Machine-learning estimates, not calculations

When ruthenium aluminide (110) (Pm-3m)/V2B3(010) (Cmcm) is calculated with ML-r2SCAN+rVV10, the work of separation W_sep is 4.91 J m-2.
We ran ML-r2SCAN+rVV10 on the CuAu(101)–yttrium tantalate (−111) interface (remark: this method failed a lab check: a work of adhesion's change between two substrates) and found that its work of separation W_sep is 0.76 J m-2.
When Ti(0001) on TaN-ended Ta2N(11−21) (ε-Fe2N structure) is calculated with ML-r2SCAN+rVV10 (remark: this method has passed no lab check, and failed one on pairs that react), the work of separation W_sep is 4.48 J m-2.
We ran ML-r2SCAN+rVV10 on Fm-3m CaSe(100) on P63/mmc AgAlO2(10-10) and found that its work of separation W_sep is 0.53 J m-2.
When cadmium selenide (110) (F-43m)/CuScS2(11-20) (P3m1) is calculated with ML-r2SCAN+rVV10, the work of separation W_sep is 0.54 J m-2.
When P-3m1 Sb2Te(0001) on Fm-3m TaC(100) is calculated with ML-r2SCAN+rVV10, the work of separation W_sep is 0.76 J m-2.
When Ba2ZnBi2(010) (Ibam)/sodium hydride (100) (Fm-3m) is calculated with ML-r2SCAN+rVV10, the work of separation W_sep is 0.39 J m-2.
We ran ML-r2SCAN+rVV10 on InGaO3(11-20) (P63/mmc)/magnesium germanium phosphide (001) (I-42d) and found that its work of separation W_sep is 1.77 J m-2.